Approximate values from a learned model for possibly hypothetical materials.

an ML model of a dielectric-dependent hybrid with spin–orbit coupling run on interface of NaTaxNb1−xO3 (x = 0.5) with LaxY1−xScO3 (x = 0.5) grown on SrTiO3(001) (remark: this method failed a lab check) finished: ΔEc (second layer relative to the first layer) = 2.7 eV
an ML model of a dielectric-dependent hybrid with spin–orbit coupling run on PbTi0.25Ge0.75O3/Ba0.5Sr0.5TiO3 on La0.5Bi0.5In0.5Y0.5O3(001) (remark: this method failed a lab check) finished: ΔEc (second layer relative to the first layer) = 0.2 eV